{"compound": "amorphous In46Ga44Al10 oxide", "method": "ML-r²SCAN+rVV10", "remark": "a learned potential made the glass", "modulus of elasticity [GPa]": 113}